Neural-network predictions for possibly hypothetical materials (not calculations).

With ML-r2SCAN, we obtain for Ca4Te3Se in P-4m2 an ion-clamped dielectric constant (r²SCAN) of 4.0. Calculations on Ag<sub>2</sub>PdF<sub>4</sub> in #65 with ML-r2SCAN yield a CBM effective mass of 1.2 m₀. Calculations on a cubic LaRh<sub>2</sub> (110)/tetragonal copper aluminum disulfide (110) stack with ML-r²SCAN+rVV10 (remark: this method failed a lab check) yield a work per unit area to separate the interface into two free surfaces of 2.0 J m⁻². Calculations on CsRbKBi in F-43m with ML-r2SCAN yield an electronic dielectric constant of 7.1. With ML-r²SCAN+U+rVV10, we obtain for a (110) slab of pakhomovskyite (Co<sub>3</sub>(PO<sub>4</sub>)<sub>2</sub>·8H<sub>2</sub>O) an ionisation energy of 5.5 eV. Calculations on CsNa2BSe3 in Pmmn (at 300 K) with ML-r²SCAN+rVV10 yield a κ<sub>L</sub> (isotopically pure) of 0.6 W/mK. Calculations on glassy B<sub>0.56</sub>Y<sub>0.44</sub>O<sub>x</sub> with ML-r²SCAN+rVV10 (remark: a learned potential made the glass) yield a mass per unit volume of 3.9 g/cm3. Calculations on N diffusion via vacancies in Zn<sub>2</sub>MnWN<sub>4</sub> in #121 (ion charge: -3, path: the easiest) with ML-r²SCAN on a learned potential's paths yield a migration energy barrier of 1.6 eV. Calculations on a Nb<sub>3</sub>Te contact on InGaAs<sub>2</sub> (001) with ML-r2SCAN yield an interfacial energy γ of 0.3 J m⁻². With ML-r2SCAN, we obtain for the (1 0 3) surface of BCuNi$_{2}$ in Immm an E<sub>ads</sub>(O) from r2SCAN of -0.7 eV. With ML-r2SCAN, we obtain for Be$_{2}$F$_{7}$Li$_{2}$Rb in P2$_{1}$/c an effective mass (holes) of 21 m₀. With ML-r²SCAN+rVV10, we obtain for 1L molybdenum ditelluride in contact with vanadium disulfide an unrelaxed work of separation W<sub>sep</sub> of 0.4 J m⁻². With ML-HSE06, we obtain for Cd on Rb's site in RbCd(NO2)3 in R3 (remark: further charges may be stable) a (-1/0) defect level above the top of the valence band of 3.4 eV. Calculations on glassy Sb<sub>0.38</sub>Se<sub>0.35</sub>Ge<sub>0.17</sub>S<sub>0.1</sub> with ML-r²SCAN+rVV10 (remark: a learned potential made the glass) yield a Young's modulus of 24 GPa. Calculations on MgV<sub>6</sub>MoO<sub>19</sub> in #14 (absolute temperature 300 K) with ML-r2SCAN yield a κ<sub>L</sub> (isotopically pure) of 1.9 W/mK. With ML-r²SCAN+rVV10, we obtain for a ferroelectric orthorhombic zirconia (110)/NaCl-type neodymium monotelluride (100) stack (remark: this method failed a lab check) a work per unit area to separate the interface into two free surfaces of 1.3 J m⁻².